README: all listed values are machine-learned estimates of what the stated method would give and should not be cited as calculations or measurements. Some random noise has been added.

The estimated HSE06 data give the association energy (> 0 is attractive) for neutral pair from neutral constituents for the $\mathrm{Au_{Si}}$-$\mathrm{Zr_{i}}$ complex in hafnon (HfSiO$_{4}$) as about 9.57 eV.
Estimated pairing energy (neutral pair from neutral constituents, positive if bound) for the Bᵢ-Sb_N complex in alpha-gallium nitride (estimated HSE06): 0.82 eV.
If estimated r²SCAN is used for Sn(100) on rhombohedral trifluoride-type AlF3(01-12) with sulfur at a coverage of 0.20 ML between them (remark: not checked against measurements), the resulting impurity-modified work of separation is about 0.3 J m⁻².
If you need the bulk-to-interface segregation energy for a single boron atom replacing Si at the interface between Y2Au and Si(110) (remark: an idealized interface), estimated r²SCAN gives -0.94 eV.
The table lists the estimated r²SCAN+rVV10 relaxed film-substrate work of separation for lithium niobate-type LiTaO3(11-20) covered first with 13.5 manganese atoms per square nanometre and then with TiN(001) (remark: this method failed a lab check: a work of adhesion's change between two substrates) as 2.4 J m⁻².
Checked the estimated r²SCAN segregation energy (negative when the best interface site is more stable than a site inside the semiconductor) for an interface between Gd (hcp) and SiGe(100) containing one chromium atom in an interstitial position (remark: an idealized interface) and got -3.88 eV.
